formula & symmetry & theory & result \\
\hline
In2Te6Y3 & R-3m & ML-r2SCAN & unscreened plasma frequency 1.8 eV \\
La2Rh2Sn & P4/mbm & ML-r2SCAN & estimated energy band gap 0.0 eV \\